Compound, Theory, Remark, Work of separation [J/m²]
Rh(001) deposited on TaN-terminated ε-TaN-structured TaN(11−21), ML-r²SCAN+rVV10, this method failed a lab check, 4.23
Cd(0001) deposited on ZrO2-terminated BaZrO3(001), ML-r²SCAN+rVV10, this method failed a lab check, 0.65
Rh(111) deposited on WSi2(101), ML-r²SCAN+rVV10, this method failed a lab check, 4.77
AgMg(110) on Sn-ended SrSnO3(010) (orthorhombic perovskite structure), ML-r²SCAN+rVV10, this method failed a lab check, 1.97
Mg(0001) on TiC(001) (rock salt structure), ML-r²SCAN+rVV10, this method failed a lab check, 1.71
Na(110) on Ti-ended TiB2(0001) (aluminium diboride structure), ML-r²SCAN+rVV10, this method failed a lab check, 1.44
Ru(0001) on LaAlO3(10−10) (rhombohedral perovskite structure), ML-r²SCAN+rVV10, this method failed a lab check, 1.23
Cu3Au(111) deposited on Ti2N(101), ML-r²SCAN+rVV10, this method failed a lab check, 2.83
Rh(001) deposited on RuB2(110), ML-r²SCAN+rVV10, this method failed a lab check, 4.96
Al(111) deposited on SrHfO3(001), ML-r²SCAN+rVV10, this method failed a lab check, 1.28
Cu(001) deposited on corundum-structured Ga2O3(0001), ML-r²SCAN+rVV10, this method failed a lab check, 1.38
Nb(110) deposited on C49-structured TiSi2(111), ML-r²SCAN+rVV10, this method failed a lab check, 3.99
Ir(111) deposited on KBr(110), ML-r²SCAN+rVV10, this method failed a lab check, 0.55
Ni(001) deposited on MoSi-terminated Mo5Si3(110), ML-r²SCAN+rVV10, this method failed a lab check, 4.75
Zn(0001) on YSi(010) (CrB structure), ML-r²SCAN+rVV10, this method failed a lab check, 1.82
Cr(110) deposited on MoSi2(101), ML-r²SCAN+rVV10, this method failed a lab check, 4.22
Ca(001) deposited on MgTiO3(0001), ML-r²SCAN+rVV10, this method failed a lab check, 2.02
Pb(111) on Sn-ended Ti2SnC(0001) (211 MAX structure), ML-r²SCAN+rVV10, this method failed a lab check, 1.11
RuAl(110) deposited on N-terminated Ta2N(11−21), ML-r²SCAN+rVV10, this method failed a lab check, 3.17
TiN(001) deposited on NbB(111), ML-r²SCAN+rVV10, this method failed a lab check, 2.33
Zr(0001) deposited on ZrN(001), ML-r²SCAN+rVV10, this method failed a lab check, 3.00
TiN(001) deposited on ZnTiO3(10−14), ML-r²SCAN+rVV10, this method failed a lab check, 1.32
Sn(100) deposited on LaOCl(001), ML-r²SCAN+rVV10, this method failed a lab check, 0.28
Cr(110) deposited on ZnO(10−10), ML-r²SCAN+rVV10, this method failed a lab check, 2.34